These calculated values have been blurred a little, so none is exact

{"formula": "monoclinic HfO2", "case": "Si_Hf substitution", "xc": "approximate HSE06", "depth of the 0/-1 level below the CBM [eV]": 0.95}
{"formula": "α-Al2O3", "sg": "R-3c", "case": "Be substituting for Al", "xc": "approximate HSE06", "energy of the +1/0 transition below the conduction band bottom [eV]": 7.07}